Co2YSiC [Cmcm], neutral missing carbon atom (v_{C}), C-rich chemical potentials
functional: ML-r2SCAN
defect formation enthalpy ΔH_f: 1.48 eV

junction between β-Al1.5In0.25Ga0.25O3 and β-Al0.75In0.25GaO3, (010) orientation, at the in-plane lattice constant of β-AlIn0.5Ga0.5O3
functional: an ML model of a dielectric-dependent hybrid+SOC
remark: this method failed a lab check
electron barrier from β-Al1.5In0.25Ga0.25O3 into β-Al0.75In0.25GaO3: -0.43 eV